Estimates for ideal, clean interfaces

Formula  Method  Remark  Result
MoO2(100) (P4_2/mnm) on a SnS(100) (Pnma) substrate  estimated r²SCAN+rVV10  this method failed a lab check: work of separation  work of separation per unit area 0.38 J/m2
CuAu(101)/MgB-terminated MgB2(10−14) (aluminium diboride structure) interface  estimated r²SCAN+rVV10  this method has passed no lab check, and failed one on pairs that react  interface separation energy 2.43 J/m2
KF(100) (Fm-3m) on a CdF2(110) (Fm-3m) substrate  estimated r²SCAN+rVV10  -  work of separation per unit area 0.85 J/m2
RbF(100) (Fm-3m) on a Sr2Ta2O7(010) (Cmcm) substrate  estimated r²SCAN+rVV10  -  work of separation per unit area 0.65 J/m2
Ag3Sn(100) (Pmmn) on an YPtSb(110) (F-43m) substrate  estimated r²SCAN+rVV10  this method failed a lab check: work of separation  work of separation per unit area 1.58 J/m2
Bi2In4S9(100) (P2_1/m) on a LiF(100) (Fm-3m) substrate  estimated r²SCAN+rVV10  -  work of separation per unit area 0.17 J/m2
ScRh3(111) (Pm-3m) on a HfMo2(111) (Fd-3m) substrate  estimated r²SCAN+rVV10  -  work of separation per unit area 5.2 J/m2
ScRh3(111) (Pm-3m) on a BaSb2O6(11-20) (P-31m) substrate  estimated r²SCAN+rVV10  this method failed a lab check: work of separation  work of separation per unit area 2.59 J/m2
NbPd3(001) (I4/mmm) on a Bi2Al4O9(100) (Pbam) substrate  estimated r²SCAN+rVV10  this method failed a lab check: work of separation  work of separation per unit area 0.58 J/m2
FeP2(001) (Pnnm) on a CaSnO3(0001) (R-3) substrate  estimated r²SCAN+rVV10  -  work of separation per unit area 1.13 J/m2
I4/mcm Cr5B3(101) on Pm-3m Ba3SnO(100)  estimated r²SCAN+rVV10  -  work of separation per unit area 2.32 J/m2
CaH2(001) (Pnma) on a GeS(100) (Pnma) substrate  estimated r²SCAN+rVV10  -  work of separation per unit area 0.53 J/m2
TaC(100) (Fm-3m) on a CdZnTe2(100) (P-4m2) [zincblende (110)] substrate  estimated r²SCAN+rVV10  this method failed a lab check: work of separation  work of separation per unit area 0.65 J/m2
Ccce AuSn4(110) on P63mc CdSe(10-10)  estimated r²SCAN+rVV10  this method failed a lab check: work of separation  work of separation per unit area 0.58 J/m2
Be(0001)/NaTaO3(120) (orthorhombic perovskite structure) interface  estimated r²SCAN+rVV10  this method failed a lab check: a work of adhesion's change between two substrates  interface separation energy 0.7 J/m2
TiSi(210) (Pnma) on a Nb3S4(10-10) (P6_3/m) substrate  estimated r²SCAN+rVV10  -  work of separation per unit area 1.61 J/m2